# A fitted model's guesses (not simulated directly)

ML-r²SCAN+U run on Cr₃Mn(PO₄)₂ (space group P1̄, #2) finished: predicted bandgap = 1.84 eV
ML-DFT (r2SCAN) run on Na3Tl2AgCl6 (space group C2/m) finished: CBM effective mass = 0.65 m₀
ML-r²SCAN+rVV10 with HSE06 band edges run on TiAl(101)/scheelite-type CaWO₄(001) interface finished: n-type Schottky barrier height = 0.98 eV
ML-DFT (r2SCAN) run on La4Al6Cu3Rh (space group P21/m) finished: incompressibility = 76 GPa